Calculated results with some random noise added

Q: What does approximate HSE06 give for the first-neighbour pair formed by substitutional Ti on the Hf site and one Al atom in place of a host Hf atom in m-HfO2?
A: The transition level above valence band (-2/-3) is 5.39 eV.